Estimates, from a fitted model

Columns: ML-estimated polycrystalline bulk modulus [GPa]; ML-estimated thermal conductivity [W/(m K)]; ML-estimated Debye temperature [K]
Rb₃S₂Er | 20.1, 1.8, 157
YbSe2 | 70, 3.5, 207
Ca3O7Na2 | 68, 2.6, 451
LaSc₄Ge₁₂ | 82, 16, 354
Cc Te2P2S9 | 15.0, 1.5, 190
Ga₀.₆₄Co₀.₃₆ (No. 225) | 132, 21, 407
CeB₁₂ (cerium dodecaboride) | 222, 45, 975
SiC2 | 240, 320, 1185
Ca3Ir2O7 | 156, 4.8, 388
GdF | 75, 4.8, 268
Ta₂Se₂O₁₁ | 43.8, 4.3, 306
SrZrF₆ (strontium hexafluorozirconate) | 40.7, 2.2, 298
C2/m Fe1.3Bi3.7S7 | 39.6, 1.1, 203
Fe2.41Ti0.59O4 | 159, 3.5, 497
NaY₃Si₂O₈F₂ | 124, 2.2, 530
Mg0.481Sr0.481Al0.098Ti0.94O2.989 | 171, 3.4, 592
InSiS3 | 36.0, 1.6, 248
Bi₁₁SeI₃ | 33.2, 0.47, 125
HfBr₄ (hafnium tetrabromide) | 11.7, 0.9, 118
CaYF₅ | 88, 3.3, 435
DyCoS5 | 59, 2.6, 322
Nb0.2Mo0.8B2 | 279, 47, 752
Si(OsSb₃)₄ | 114, 2.5, 274
Ce8Sb7 | 69, 2.4, 204